NaCl(100)/Ba2ZnN2(101)
functional: ML-r2SCAN+rVV10 with HSE06 band edges
hole barrier from NaCl into Ba2ZnN2: -3.8 eV

La2O2S(01-11)/InSb(110)
functional: ML-r2SCAN+rVV10 with HSE06 band edges
hole barrier from La2O2S into InSb: -2.0 eV

InGaAs2(100) [zincblende (110)]/RbLaS2(10-14), lattice match 2
functional: ML-r2SCAN+rVV10 with HSE06 band edges
hole barrier from InGaAs2 into RbLaS2: 1.6 eV

NaCl(100)/AlAs(111)A
functional: ML-r2SCAN+rVV10 with HSE06 band edges
hole barrier from NaCl into AlAs: -4.3 eV

CaO(100)/AgCd2GaS4(010)
functional: ML-r2SCAN+rVV10 with HSE06 band edges
hole barrier from CaO into AgCd2GaS4: -0.6 eV

GaP(111)A/YOF(0001)
functional: ML-r2SCAN+rVV10 with HSE06 band edges
hole barrier from GaP into YOF: 3.4 eV

Fm-3m CaS(100) on P42/mnm SnO2(100)
functional: ML-r2SCAN+rVV10 with HSE06 band edges
hole barrier from CaS into SnO2: 2.6 eV

Fm-3m BaTe(100) on Pa-3 MgSe2(100)
functional: ML-r2SCAN+rVV10 with HSE06 band edges
hole barrier from BaTe into MgSe2: 0.5 eV

CdTe(100)/Bi2Sn2O7(110)
functional: ML-r2SCAN+rVV10 with HSE06 band edges
hole barrier from CdTe into Bi2Sn2O7: 2.1 eV

NaCl(100)/Ba3W2O9(11-20)
functional: ML-r2SCAN+rVV10 with HSE06 band edges
hole barrier from NaCl into Ba3W2O9: -1.0 eV

BaPdS2(110)/Ag2ZnSiO4(010)
functional: ML-r2SCAN+rVV10 with HSE06 band edges
hole barrier from BaPdS2 into Ag2ZnSiO4: 1.2 eV

RbLuS2(10-14)/ZrMo2O8(20-1), lattice match 2
functional: ML-r2SCAN+rVV10 with HSE06 band edges
hole barrier from RbLuS2 into ZrMo2O8: 3.1 eV

Zn2SiO4(21-31)/AlInP2(001) [zincblende (100)], lattice match 2
functional: ML-r2SCAN+rVV10 with HSE06 band edges
hole barrier from Zn2SiO4 into AlInP2: -2.4 eV

LiAlGe(110)/CuGaS2(101)
functional: ML-r2SCAN+rVV10 with HSE06 band edges
hole barrier from LiAlGe into CuGaS2: 1.3 eV

SrSnO3(010)/Si(100), lattice match 2
functional: ML-r2SCAN+rVV10 with HSE06 band edges
hole barrier from SrSnO3 into Si: -2.9 eV

Ag2BaSnS4(001)/cubic C(110)
functional: ML-r2SCAN+rVV10 with HSE06 band edges
hole barrier from Ag2BaSnS4 into C: 1.3 eV

LaOCl(001)/ferroelectric orthorhombic ZrO2(110)
functional: ML-r2SCAN+rVV10 with HSE06 band edges
hole barrier from LaOCl into ZrO2: -1.0 eV

orthorhombic SrZrO3(001)/La2O2Te(101)
functional: ML-r2SCAN+rVV10 with HSE06 band edges
hole barrier from SrZrO3 into La2O2Te: -2.9 eV

RbF(100)/MgAl2O4(100)
functional: ML-r2SCAN+rVV10 with HSE06 band edges
hole barrier from RbF into MgAl2O4: -1.4 eV

SrCl2(111)/NbO2(100)
functional: ML-r2SCAN+rVV10 with HSE06 band edges
hole barrier from SrCl2 into NbO2: -3.2 eV

Ba2ZnSb2(010)/Ca3WO6(10-1), lattice match 2
functional: ML-r2SCAN+rVV10 with HSE06 band edges
hole barrier from Ba2ZnSb2 into Ca3WO6: 3.8 eV

cubic LaAlO3(110)/CaCl2(110), lattice match 2
functional: ML-r2SCAN+rVV10 with HSE06 band edges
hole barrier from LaAlO3 into CaCl2: 0.7 eV

P63/mmc SrAgP(10-12) on Fm-3m CdO(100)
functional: ML-r2SCAN+rVV10 with HSE06 band edges
hole barrier from SrAgP into CdO: 2.0 eV

P-3m1 Mg3Nb6O11(11-20) on R-3c NdAlO3(11-20)
functional: ML-r2SCAN+rVV10 with HSE06 band edges
remark: 4f levels left out
hole barrier from Mg3Nb6O11 into NdAlO3: 3.6 eV